Estimates from a network trained on simulations for possibly hypothetical materials.

Calculations on a neutral Be vacancy defect in Cu<sub>3</sub>Be<sub>8</sub>Si (P3m1) (Be-rich) with ML-DFT (r2SCAN) yield an E<sub>form</sub> of 0.15 eV.